Surrogate-model predictions

According to ML-estimated r2SCAN+rVV10, Fm-3m HoS(100) on I4/m Ba2CaWO6(001) (remark: this method failed a lab check: work of separation) has a work of separation W_sep of 1.3 J/m^2. At the ML-estimated r2SCAN+rVV10 level, tetragonal hafnium oxide (100) covered by hafnium triselenide (10-1) shows a work of separation W_sep of 0.9 J/m^2. According to ML-estimated r2SCAN+rVV10, Ba2NF(01-12) covered by MgAu(111) (remark: this method failed a lab check: work of separation) has a work of separation W_sep of 0.7 J/m^2. At the ML-estimated r2SCAN+rVV10 level, Cmc21 MoP2(010) on C2/c CaAl4O7(110) (remark: this method failed a lab check: work of separation) shows a work of separation W_sep of 1.2 J/m^2. According to ML-estimated r2SCAN+rVV10, R-3c Zr3O(10-11) on Pm-3m BaMoO3(100) has a work of separation W_sep of 3.1 J/m^2. At the ML-estimated r2SCAN+rVV10 level, Pnma PdSi(101) on Pmn21 Cu2MgSiSe4(010) (remark: this method failed a lab check: work of separation) shows a work of separation W_sep of 1 J/m^2. According to ML-estimated r2SCAN+rVV10, Ba2NF(10-14) covered by BaCu2O2(001) has a work of separation W_sep of 1.5 J/m^2. At the ML-estimated r2SCAN+rVV10 level, the potassium(110)/FeB-structured hafnium monosilicide (210) interface (remark: this method has passed no lab check, and failed one on pairs that react) shows a work of separation W_sep of 0.9 J/m^2. According to ML-estimated r2SCAN+rVV10, CoPt(001) covered by LaPd3(100) has a work of separation W_sep of 3.9 J/m^2. At the ML-estimated r2SCAN+rVV10 level, K(110) on Ru-ended RuSi(111) (caesium chloride structure) (remark: this method has passed no lab check, and failed one on pairs that react) shows a work of separation W_sep of 1.2 J/m^2. According to ML-estimated r2SCAN+rVV10, scandium monosilicide (111) covered by FeNi(101) has a work of separation W_sep of 3.3 J/m^2. According to ML-estimated r2SCAN+rVV10, Li(110) on VC(001) (rock salt structure) (remark: this method has passed no lab check, and failed one on pairs that react) has a work of separation W_sep of 2 J/m^2.